Surrogate-model predictions

Within estimated HSE, the F<sub>i</sub>-Mn<sub>Hf</sub> complex in ferroelectric orthorhombic HfO<sub>2</sub> (remark: shallow levels aren't counted) is found to have a trap level E<sub>t</sub> − E<sub>v</sub> (0/+1) of 1 eV.
Within ML-predicted HSE, the Cl<sub>i</sub>-S<sub>N</sub> complex in wurtzite AlN (space group P6<sub>3</sub>mc, hexagonal) (remark: shallow levels aren't counted) is found to have a trap level E<sub>t</sub> − E<sub>v</sub> (+1/+2) of 2.52 eV.